README: all listed values are machine-learned estimates of what the stated method would give and should not be cited as calculations or measurements. Some random noise has been added.

The surrogate r2SCAN number for the dopant segregation energy (best interface site relative to the semiconductor interior, negative if the interface is preferred) of the Sn_Si substitutional defect at the interface of Si(110) with an overlayer of Cr3Si (remark: an idealized interface) is about -0.5 eV.
For a system consisting of a layer of Nb(110) on a substrate of Si-ended X1 oxyorthosilicate-type La2SiO5(010) with N at a dose of 9.7e14 cm^-2 sandwiched between them (remark: this method failed a lab check: a work of adhesion's change between two substrates), the surrogate r2SCAN+rVV10 work of separation after relaxation is 1.10 J/m2.
What does surrogate r2SCAN+rVV10 give for the relaxed work of adhesion of the Au(111)/rock salt-type BaO(001) boundary decorated with F at a dose of 9.4e14 cm^-2 (remark: this method failed a lab check: a work of adhesion's change between two substrates)? 1.1 J/m².
The table lists the surrogate HSE06 binding energy for a complex of Al at a site normally held by Zn and an extra O atom between lattice sites at nearest-neighbour separation in ZnO (P63mc) (remark: all defects neutral) as 1.0 eV.
The value we adopt for the surrogate r2SCAN segregation energy (final minus initial energy as the dopant leaves the semiconductor interior for the best interface site) of an interstitial Ag atom sitting between the amorphous La0.8Si0.2O1.6 film and the Si(001) surface (remark: an idealized interface; a learned potential made the glass) is about -0.73 eV.
With the surrogate HSE06 functional, the interstitial trapping energy for a complex of one vacancy and four Al on adjoining lattice sites in Si (Fd-3m) with the vanadium interstitial attached (remark: all defects neutral) works out to 2.0 eV.
Within the surrogate r2SCAN approximation, the bulk-to-interface transfer energy (dopant energy at the best interface site minus that in the semiconductor) for an interface between Y5Ge3 (Mn5Si3 type) and Si(111) containing a single Pd interstitial (remark: an idealized interface) takes the value about -2.3 eV.
In the case of the nearest-neighbour pair of the P-on-C substitution and one P atom in place of a host Si atom in 4H-SiC (remark: all defects neutral), the pair binding energy from surrogate HSE06 is about 2.0 eV.
Density functional theory with surrogate r2SCAN puts the relaxed work of separation (cost per unit area of detaching the film, with the impurity on the more favourable face) for the Os(0001)/B-ended aluminium diboride-type TiB2(0001) interface after the addition of Cl at 0.56 monolayer coverage (remark: not checked against measurements) at about 0.39 J/m².
For a system consisting of a complex of one Ru atom adsorbed on the sheet and the Fe adatom at nearest-neighbour separation in monolayer WS2 (remark: all defects neutral), the surrogate HSE06 defect-pair binding energy is 1.8 eV.
Density functional theory with surrogate r2SCAN puts the relaxed separation work (lower of the values for leaving the impurity on the film or on the substrate) for the Bi(0001)-on-TaN(10-10) (tungsten carbide structure) interface carrying a sheet density of 9.9e14 S atoms per cm² (remark: not checked against measurements) at 0.3 J/m2.
Surrogate HSE06 | a single Pt interstitial with the vanadium-on-Si substitution as its nearest neighbour in silicon (remark: all defects neutral) | pair binding energy | 0.8 eV
The segregation energy per atom (most stable interface position minus a position inside the semiconductor) for an interface between amorphous Nb0.9Ti0.1O2.45 and SiGe(001) containing the Mo interstitial (remark: an idealized interface; a learned potential made the glass), according to surrogate r2SCAN, is -0.51 eV.
System: the CoAl(110)/C54-type TiSi2(111) stack with B at 3.3 atoms per nm² between the layers (remark: not checked against measurements); functional: surrogate r2SCAN; relaxed adhesion energy (work per area to split the interface, minimized over which surface keeps the impurity): about 2.71 J/m².
The surrogate r2SCAN interfacial work of separation for the Cu(111)/TiN(001) (rock salt structure) stack with S impurities at 5.6e14 cm⁻² between the layers (remark: not checked against measurements) is 0.7 J/m².
In the case of Be at a site normally held by Si at the interface of NbO on Si(111) (remark: an idealized interface), the energy of segregation (dopant at the optimal interface site minus dopant in the semiconductor) from surrogate r2SCAN is -2.9 eV.
What does surrogate HSE06 give for the trap binding energy (last interstitial only, all species neutral, positive if trapped) of Ni at an interstitial site added to the Be2V complex in silicon? 2.19 eV.
Our surrogate HSE06 estimate of the binding energy (cost of moving the two defects far apart, all species neutral) for substitutional Re on the Cu site in the first coordination shell of C occupying one O site in Cu2O (Pn-3m) is about 2.7 eV.
